Estimates for ideal, clean interfaces

ML-r²SCAN+rVV10 gives a hexagonal MoC(10-10)/rhombohedral RbHoS2(11-20) stack (remark: this method failed a lab check: work of separation) a work per unit area to separate the interface into two free surfaces of 0.93 J/m2.

ML-r²SCAN+rVV10 predicts that a hexagonal PtSn(10-11)/cubic Mo(111) stack has a work per unit area to separate the interface into two free surfaces of 4 J/m2.

ML-r²SCAN+rVV10 predicts that a cubic Ni3Si(110)/monoclinic Nb2O5(100) stack (remark: this method failed a lab check: work of separation) has a work per unit area to separate the interface into two free surfaces of 1.89 J/m2.

ML-r²SCAN+rVV10 gives a cubic TmAu(110)/cubic ScRh3(110) stack a work per unit area to separate the interface into two free surfaces of 3.76 J/m2.

ML-r²SCAN+rVV10 predicts that a cubic Mo(100)/cubic Ba2MgWO6(110) stack (remark: this method failed a lab check: work of separation) has a work per unit area to separate the interface into two free surfaces of 1.79 J/m2.

ML-r²SCAN+rVV10 predicts that an orthorhombic Sb2Se3(100)/orthorhombic PbZrO3(100) stack has a work per unit area to separate the interface into two free surfaces of 0.45 J/m2.

ML-r²SCAN+rVV10 predicts that an orthorhombic Mo2C(010)/tetragonal MgF2(110) stack (remark: this method failed a lab check: work of separation) has a work per unit area to separate the interface into two free surfaces of 0.88 J/m2.

ML-r²SCAN+rVV10 gives a Pt(111) coating on N-terminated antiperovskite-type Ti3AlN(001) (remark: this method has passed no lab check, and failed one on pairs that react) a reversible work per unit area to separate the interface into two free surfaces of 4.47 J/m2.

ML-r²SCAN+rVV10 gives an orthorhombic Zr3AlN(001)/hexagonal Zr(0001) stack a work per unit area to separate the interface into two free surfaces of 3.61 J/m2.

ML-r²SCAN+rVV10 gives Fm-3m LiF(100) on P-4m2 InGaAs2(112) [zincblende (110)] a work per unit area to separate the interface into two free surfaces of 0.22 J/m2.

ML-r²SCAN+rVV10 gives a cubic Li3Sb(100)/cubic NaI(110) stack a work per unit area to separate the interface into two free surfaces of 0.41 J/m2.

ML-r²SCAN+rVV10 gives P63/mmc Nb4AlC3(0001) on Fm-3m ZrB12(111) a work per unit area to separate the interface into two free surfaces of 7.84 J/m2.

ML-r²SCAN+rVV10 predicts that a rhombohedral PdCoO2(0001)/tetragonal CuBS2(103) stack (remark: this method failed a lab check: work of separation) has a work per unit area to separate the interface into two free surfaces of 2.35 J/m2.

ML-r²SCAN+rVV10 gives a tetragonal Zr5Te4(100)/cubic ZrB12(110) stack a work per unit area to separate the interface into two free surfaces of 1.83 J/m2.

ML-r²SCAN+rVV10 predicts that a cubic LaCd(100)/cubic Ti3AlC(100) stack has a work per unit area to separate the interface into two free surfaces of 2.22 J/m2.

ML-r²SCAN+rVV10 gives an orthorhombic BaBr2(101)/orthorhombic ScAlN2(010) [wurtzite (10-10)] stack a work per unit area to separate the interface into two free surfaces of 1 J/m2.

ML-r²SCAN+rVV10 gives a tetragonal BaSe3(101)/monoclinic Ba2Bi2O5(10-1) stack a work per unit area to separate the interface into two free surfaces of 0.66 J/m2.

ML-r²SCAN+rVV10 predicts that a cubic Co(110)/orthorhombic Sr2Sn(100) stack (remark: this method failed a lab check: work of separation) has a work per unit area to separate the interface into two free surfaces of 1.79 J/m2.

ML-r²SCAN+rVV10 predicts that a Fe(110) coating on delafossite-type PtCoO2(01−12) (remark: this method has passed no lab check, and failed one on pairs that react) has a reversible work per unit area to separate the interface into two free surfaces of 3.41 J/m2.

ML-r²SCAN+rVV10 predicts that an orthorhombic SrNbO3(100)/orthorhombic BiInO3(100) stack (remark: this method failed a lab check: work of separation) has a work per unit area to separate the interface into two free surfaces of 3 J/m2.

ML-r²SCAN+rVV10 predicts that an orthorhombic Ag3Sn(021)/hexagonal AlN(10-10) stack (remark: this method failed a lab check: work of separation) has a work per unit area to separate the interface into two free surfaces of 1.67 J/m2.

ML-r²SCAN+rVV10 gives a rhombohedral MoS2(0001)/trigonal CaCd2P2(0001) stack a work per unit area to separate the interface into two free surfaces of 0.47 J/m2.

ML-r²SCAN+rVV10 predicts that an orthorhombic TlI(001)/tetragonal ZnGeAs2(110) stack has a work per unit area to separate the interface into two free surfaces of 0.41 J/m2.

ML-r²SCAN+rVV10 predicts that a cubic MgAg(110)/hexagonal Ti(0001) stack has a work per unit area to separate the interface into two free surfaces of 2.83 J/m2.